Approximate values: calculated results with some random noise added.

The short answer is that the approximate r²SCAN Q_d for V_{Mo}-mediated Cu_{Mo} diffusion in bcc molybdenum is about 4.26 eV.
For the ideal work of separation for CoPt(100) deposited on TaSi2(10-10), the approximate r2SCAN+rVV10 value is 4.68 J m-2.
With exchange and correlation described by approximate r²SCAN, the E_b (As_{Ga}^+2 + Ga_{As}^-1 → (As_{Ga}–Ga_{As})^+1, > 0 is attractive) for the complex formed by As on the Ga site and Ga on the As site (As_{Ga}–Ga_{As}) in zinc-blende gallium arsenide is 1.84 eV.
The approximate r2SCAN with HSE06 band edges number for the electron Schottky barrier of α-FeSi2 on AlGaN2(0001) (remark: this method failed its lab check) is 1.25 eV.
We report the approximate r2SCAN (VASP, relaxed, force limit: 0.01, k points: 4, spin orbit: False) bulk-to-site segregation energy for sample 2 of the contact of amorphous Hf0.50Si0.50 on silicon with Si replaced by P at plane 5, site 1 (4 Si neighbours) as -0.41 eV.
With approximate r2SCAN+rVV10, the unrelaxed work of separation W_sep for monolayer antimonene on Ru(11-20) (remark: the sheet didn't stay whole) is about 4.5 J m-2.
Question: For Si on Al's site next to interstitial O in α-Al2O3 (R-3c), what is the E_b (Si_{Al}^+1 + O_{i}^0 → (Si_{Al}–O_{i})^+1, > 0 is attractive) in approximate PBE0? Answer: about 0.63 eV.
Approximate HSE E_b (neutral defects, > 0 is attractive) for the complex formed by substitutional Al and substitutional P (Al_{Ge}–P_{Ge}) in diamond-cubic germanium: about 1.5 eV.
For C in place of Ge or Si at the interface of Si0.75Ge0.25 on Si(001) (1.69×10¹⁴ per cm²) (remark: the alloy is an ordered stand-in), we find the approximate r²SCAN relative energy when substituting for Si in the first Si atomic layer (main interface site = 0) to be 0.02 eV.
The predicted highest transition state energy for dopant hopping for V_{B}-mediated Al_{B} diffusion in zinc-blende boron nitride (3- charge state), using approximate HSE, is 0.44 eV.
Note on V_{Cu}-mediated Ag_{Cu} diffusion in fcc copper: Q_d with approximate r²SCAN is 1.95 eV.
The barrier height for electrons going from Al0.3125Ga0.6875As0.75Sb0.25 to In0.625Ga0.375As for an Al0.3125Ga0.6875As0.75Sb0.25/Ga0.375In0.625As heterostructure on a (001) InP substrate, according to approximate HSE06 + SOC, is -0.69 eV.
The E_mig along [1 0 1] for As diffusing interstitially in monoclinic zirconia (5+ charge state), according to approximate r²SCAN, is about 2.9 eV.
Approximate HSE06 + SOC | a GaN/Ga0.875In0.125N heterostructure on a (10−10) GaN substrate | barrier height for electrons going from GaN to In0.125Ga0.875N | about -0.41 eV
Note that the approximate r2SCAN+rVV10 ideal work of separation for R-3m Ba2PCl(0001) on P2/c InTaO4(010) is 0.41 J m-2.
In this work, the shift of the VBO and CBO (In0.25Ga0.75N − GaN) for phosphorus substituted for nitrogen at the interface of In0.25Ga0.75N grown on GaN(0001) (2.85 × 10¹⁴ atoms per square centimeter) at the approximate HSE level is -0.1 eV.
